A machine-learned model estimated all of the following values to approximate the stated functional; they are not calculations or measurements. Some random noise has been added.

Based on ML-predicted HSE06, the pairing energy (isolated neutral defects minus neutral pair, positive if bound) for the first-neighbour pair formed by a single vanadium atom replacing Be and an interstitial Na atom in BeO is estimated at 0.4 eV.
If you need the full dissociation energy (cost of separating the cluster into a vacancy and individual dopants, all neutral) for a single Sb3GeV defect in silicon, ML-predicted HSE06 gives about 5.4 eV.
Note on one Cu atom in an interstitial position in the first coordination shell of Ga substituting for Sn in rutile SnO2: binding energy (neutral pair relative to its separate neutral parts, positive if bound) with ML-predicted HSE06 is 3.1 eV.
Within the ML-predicted HSE06 approximation, the pair binding strength (energy by which the neutral pair lies below its separate neutral constituents) for a pair of adjacent defects in zinc-blende ZnS comprising Te at a site normally held by S and one Mg atom in place of a host Zn atom takes the value 0.6 eV.
